Estimated by a model fitted to DFT

According to ML-estimated r2SCAN+rVV10, Pt (001)/InTaO4 (−111) (remark: this method failed a lab check: a work of adhesion's change between two substrates) has a work of separation (WoS) of 1.28 J m-2.